Q: What does ML-r²SCAN+rVV10 give for orthorhombic SO2F2 [No. 43]?
A: The estimated derivative of the band gap with respect to ln V is -0.65 eV.